In0.5Ga0.5As/In0.1875Ga0.8125As0.5625Sb0.4375 heterostructure grown on In0.625Al0.375As(001) / ML-HSE06 + spin-orbit coupling (remark: this method failed a lab check) / barrier height for holes going from In0.5Ga0.5As to In0.1875Ga0.8125As0.5625Sb0.4375 -0.33 eV
Al3 Cr5 Ga1 Se12 in P2/m / ML-r2SCAN+rVV10 / formation energy per atom -0.82 eV atom⁻¹
Cs2Zn5(HPO4)6·4H2O in P-1 / ML-r2SCAN+rVV10 / formation energy per atom -1.82 eV atom⁻¹
In0.8125Ga0.1875P/In0.875Ga0.125P heterostructure grown on GaAs(001) / ML-HSE06 + spin-orbit coupling (remark: this method failed a lab check) / barrier height for electrons going from In0.8125Ga0.1875P to In0.875Ga0.125P -0.04 eV